Every entry in this file is a machine-learned estimate of what the listed functional would return, not a calculated or measured result. Some random noise has been added.

The estimated HSE06 association energy (positive = bound) for neutral pair from neutral constituents for S on N's site next to interstitial C in beta-Si3N4 (P63/m) is 3.0 eV.
According to estimated HSE06, the binding energy Eb (neutral pair from neutral constituents, positive means attraction) for an oxygen self-interstitial next to barium substituting for zinc in wurtzite OZn equals 0.42 eV.
Going by estimated HSE06, the binding energy (positive if they attract) (between neutral defects) for a Ca substitutional on W next to a H substitutional on Se in 2H-WSe2 should be 1.4 eV.
Next is the Vac_{O}–Cu_{Si} pair in quartz (SiO2) (#154), where estimated HSE06 puts the binding energy (positive if they attract) (between neutral defects) at 5.2 eV.
Within estimated HSE06, the binding energy E_b (neutral defects, positive means attraction) for a vacancy of In next to S on O's site in InGaZnO4 (P2/m, an ordered alloy) comes to 2.7 eV.
The binding energy (positive if they attract) (between neutral defects) obtained with estimated HSE06 for the silver-molybdenum pair (Ag_Zn–Mo_i) in cubic zinc selenide is 2.9 eV.
Entry for Cl on O's site next to interstitial F in theta-Al2O3 (C2/m): estimated HSE06 association energy (neutral pair from neutral constituents, positive = bound) = about 3.67 eV.
Q: What is the estimated HSE06 E$_{bind}$ (positive if bound) for neutral pair from neutral constituents for C on As's site next to H on As's site in zinc-blende AlAs (F-43m)? A: 0.9 eV.
Here the binding energy (separated minus paired, all defects neutral) for the nearest-neighbour configuration of a single chlorine adatom and the iron adatom in 1L MoS₂ is given by estimated HSE06 as 4.0 eV.
In estimated HSE06, the pairing energy (neutral defects, > 0 is attractive) associated with a complex of interstitial O and interstitial H (O<sub>i</sub>–H<sub>i</sub>) in zinc-blende SeZn (F-43m) is 3.11 eV.
The short answer is that the estimated HSE06 binding energy (positive if they attract) (between neutral defects) for the P-N pair (P_{O}–N_{O}) in cubic red copper oxide (Cu2O) (Pn-3m, #224) is 0.0 eV.
The estimated HSE06 prediction for the binding energy (energy released when two neutral defects form a neutral pair) of silver occupying one W site immediately neighbouring one scandium atom in place of a host W atom in 1L WS₂ is 0.5 eV.
